Estimates, from a fitted model

# ML-estimated elastic modulus [GPa]; ML-estimated Debye temperature θ_D [K]; ML-estimated formation enthalpy [eV/atom]
NbMoIr intermetallic | 302 354 -0.31
HfNTaTi | 261 350 -1.0
Ti0.86Hf0.14B2 (titanium hafnium boride) | 562 1065 -1.1
BaCdO (barium cadmium oxide) | 65 216 -1.8
InNdSiTe5 | 42.0 174 -0.72
Er2Yb2Si6Ga2O21 | 190 517 -3.3
Nb0.31Ta0.69C0.87 (niobium tantalum carbide) (Fm-3m) | 479 604 -0.76
Eu3CuPd9 intermetallic | 111 234 -0.59
Rh6Si5 (rhodium silicide) | 248 443 -0.77
Nd2SbN | 105 261 -1.4
LaFe4N12 (lanthanum iron nitride) | 151 511 0.02
TiWGe2 (titanium tungsten germanide) (P4/mmm) | 216 365 -0.36
Pr2Hf2MgO8 (praseodymium hafnium magnesium oxide) | 209 433 -3.7
Ti0.65Nb0.055Ta0.055V0.24C | 462 831 -0.8
Mn6Pd16Si7 (manganese palladium silicide) | 127 271 -0.59
TiCo5 intermetallic | 211 444 -0.18
Al4Zr4GeN (Fm-3m) | 210 439 -0.9
La2Si0.85Al0.15Ga9 | 102 311 -0.47
ErMo3B2 (erbium molybdenum boride) | 287 450 -0.39
VGaAs (vanadium gallium arsenide) (Cmcm) | 173 367 -0.39
calcium metaplumbate | 144 380 -2.0
V2CSe | 207 452 -0.65
Cd2YCu3O7 (cadmium yttrium copper oxide) | 139 400 -1.6
ZrBe12 intermetallic (I4/mmm) | 300 975 -0.20
Li4BeSe3 (lithium beryllium selenide) | 57 340 -1.3
NbSi0.0087C0.8613 | 425 674 -0.70
Ta0.84Rh2.16 | 401 427 -0.58
Na4Ge6Te2H18S3 | 19.9 212 -0.19
Mn0.2Os0.8Ge (manganese osmium germanide) | 194 285 -0.12
Ba4LiH5N9 | 47.7 275 -0.51
Mo0.29W0.71C (molybdenum tungsten carbide) (P-6m2) | 636 685 -0.24
Nb0.8Re0.2C0.87 (niobium rhenium carbide) | 431 581 -0.56